The following values are all machine-learning estimates of the named functional's results, rather than calculations or measurements. Some random noise has been added.

With exchange and correlation described by surrogate HSE06, the association energy for neutral defects (energy cost of separating the pair) for the Zr–La complex (Zr_i–La_In) in bixbyite indium(III) oxide is -0.1 eV.
This section concerns Ta on N's site next to Y on N's site in Si2N2O (Cmc21), whose binding energy Eb (neutral defects, isolated defects minus complex) in surrogate HSE06 is about 0.7 eV.
We consider the silicon-on-Ge substitution where CuAl2 (relaxed from COD 9012196) meets Ge(110) (remark: an idealized interface), for which the surrogate r2SCAN dopant segregation energy is 0.1 eV.
The surrogate r2SCAN value of the segregation energy (minimum dopant energy over interface sites minus its energy within the semiconductor) for the cobalt interstitial at the interface of Ge(111) with an overlayer of Pt (remark: an idealized interface) is about -1.92 eV.
For reference, the surrogate r2SCAN best-site segregation energy (interface minus semiconductor interior) for one tantalum atom in an interstitial position at the interface of SiGe(001) with an overlayer of Hf2Si (CuAl2 type) (remark: an idealized interface) is -2.6 eV.
Our surrogate HSE06 estimate of the pairing energy (neutral pair from neutral constituents, > 0 is attractive) for the P-H pair (P_Si–H_Ge) in zinc-blende GeSi (F4̄3m, cubic, atomically ordered alloy) is about 2.1 eV.
In the surrogate HSE06 description of Na on In's site next to interstitial Zr in zinc-blende InP (F-43m), the pairing energy for neutral defects (energy released on pairing) is about 2.9 eV.
Modelling the Al interstitial complexed with the F interstitial in beta-Ga2O3 (C2/m, monoclinic) with surrogate HSE06, one finds that the binding energy (positive if they attract) (between neutral defects) is 4.1 eV.
Using surrogate HSE06, we find that the complex binding energy (neutral defects, > 0 is attractive) for the phosphorus–selenium complex (P_O–Se_O) in quartz-type germanium dioxide is 0.2 eV.
Evaluating the binding energy (positive if they attract) (between neutral defects) for B on Si's site next to interstitial Zr in zinc-blende SiGe (F-43m, an ordered alloy) with surrogate HSE06 gives 1.6 eV.
